Machine-learning estimates for materials that may not exist.

Calculations on the HfO2(010) [Pbca]/low-BaSi2O5(100) heterojunction with ML-r²SCAN+rVV10 with HSE06 band edges yield a valence offset (film less substrate) of -0.23 eV.
Calculations on P63mc AlN(10-10) on P-3m1 HfS2(0001) with ML-r²SCAN+rVV10 with HSE06 band edges yield a valence offset (film less substrate) of -0.01 eV.